Approximate values from a learned model for known or invented materials (not calculations)

crystal; space group; functional; remark; highest phonon wavenumber at q = 0 (without LO–TO splitting) [cm^-1]
SrCaMnS3; Pnma; ML-r²SCAN; without LO-TO splitting; 341
Bi2CuO4; Fddd; ML-B3LYP; without LO-TO splitting; 589
barium oxide; P212121; ML-HSE06; without LO-TO splitting; 350
Y3CuGeS7; P63; ML-r²SCAN; without LO-TO splitting; 428
La4Cr2O4Se5; P1; ML-r²SCAN; without LO-TO splitting; 516
Mg11GaSe4S8; P1; ML-r²SCAN+rVV10; without LO-TO splitting; 373
C26H36N4O8Zn; P-1; ML-r²SCAN+rVV10; without LO-TO splitting; 3397
Al4Sn3O12; P1; ML-r²SCAN; without LO-TO splitting; 829
CaZn2Fe(PO4)3; Imma; ML-r²SCAN+U; without LO-TO splitting; 1163
magnesium zirconate; Pnma; ML-r²SCAN; without LO-TO splitting; 748
Cu2CdSnSe2S2; Pmn21; ML-r²SCAN; without LO-TO splitting; 319
Sr2MnPdO6; R-3; ML-r²SCAN+U; without LO-TO splitting; 647
GaSb3O6; Cmc21; ML-r²SCANh; without LO-TO splitting; 769
RbLi(NH2)2; Pnma; ML-r²SCAN+rVV10; without LO-TO splitting; 3507
LiMoO3F; P21/m; ML-r²SCAN; without LO-TO splitting; 987
SrRhBr5; P212121; ML-r²SCAN; without LO-TO splitting; 256